Machine-learning estimates, not calculations

4H-SiC (space group P63mc, #186), O-Sc pair (O_i–Sc_C) by surrogate HSE06 hybrid DFT => binding energy (positive if they attract) (Sc_C(-1) + O_i(-2) → Sc_C–O_i(-3)) 0.08 eV
α-Al2O3, F-Ti pair (F_i–Ti_Al) by surrogate HSE06 hybrid DFT => binding energy (positive if they attract) (Ti_Al(+1) + F_i(-1) → Ti_Al–F_i(0)) 1.1 eV
monoclinic HfO2 (space group P21/c), Lu on Hf's site next to interstitial K by surrogate HSE06 hybrid DFT => binding energy (positive if they attract) (Lu_Hf(0) + K_i(+1) → Lu_Hf–K_i(+1)) 0.18 eV